Sc2Te in #62
functional: ML-DFT (r2SCAN)
vibrational free energy F_vib at T = 1000 K: -404 meV atom⁻¹

CdBe3O4 in #31
functional: ML-DFT (r2SCAN)
vibrational free energy F_vib at T = 1000 K: -115 meV atom⁻¹

KRbBr2 in #225
functional: ML-r2SCAN+rVV10
vibrational free energy F_vib at T = 1000 K: -570 meV atom⁻¹

TaZr2 in #194
functional: ML-DFT (r2SCAN)
vibrational free energy F_vib at T = 1000 K: -450 meV atom⁻¹

Ra3FeNbO7 in #107
functional: ML-r2SCAN+U
vibrational free energy F_vib at T = 1000 K: -302 meV atom⁻¹

SrAgScSe2S in #63
functional: ML-DFT (r2SCAN)
vibrational free energy F_vib at T = 1000 K: -446 meV atom⁻¹

LaMoO4F (lanthanum fluoride molybdate) in #14
functional: ML-DFT (r2SCAN)
vibrational free energy F_vib at T = 1000 K: -263 meV atom⁻¹

BaYAlO4 in #19
functional: ML-DFT (r2SCAN)
vibrational free energy F_vib at T = 1000 K: -236 meV atom⁻¹

Ag2CdGeSSe3 in #8
functional: ML-r2SCAN+rVV10
vibrational free energy F_vib at T = 1000 K: -486 meV atom⁻¹

Li2Mn3F8 in P-1
functional: ML-r2SCAN+U
vibrational free energy F_vib at T = 1000 K: -281 meV atom⁻¹

KCrGeS4 in #160
functional: ML-DFT (r2SCAN)
vibrational free energy F_vib at T = 1000 K: -334 meV atom⁻¹

SbPbO2F in #2
functional: ML-r2SCAN+rVV10
vibrational free energy F_vib at T = 1000 K: -346 meV atom⁻¹

Ba3CdSb2O9 in #164
functional: ML-DFT (r2SCAN)
vibrational free energy F_vib at T = 1000 K: -288 meV atom⁻¹

CoCuNi4F12 in C2
functional: ML-r2SCAN+U
vibrational free energy F_vib at T = 1000 K: -263 meV atom⁻¹

C4H8MnN2O6 in P21/c
functional: ML-r2SCAN+rVV10
vibrational free energy F_vib at T = 1000 K: -14 meV atom⁻¹

cubic GdNiSb
functional: ML-DFT (r2SCAN)
vibrational free energy F_vib at T = 1000 K: -441 meV atom⁻¹